| crystal | symmetry | theory | remark | result |
|---|---|---|---|---|
| MgCdO₂ | P-43n | ML-r2SCAN | - | estimated band gap Eg 1.53 eV |
| In₀.₆₂₅Ga₀.₃₇₅As₀.₄₃₇₅P₀.₅₆₂₅/In₀.₈₇₅Ga₀.₁₂₅As₀.₆₂₅P₀.₃₇₅ interface on a (110) InP substrate | - | ML-HSE06 + spin-orbit coupling | this method failed a lab check | band offset CBM(In₀.₈₇₅Ga₀.₁₂₅As₀.₆₂₅P₀.₃₇₅) − CBM(In₀.₆₂₅Ga₀.₃₇₅As₀.₄₃₇₅P₀.₅₆₂₅) -0.08 eV |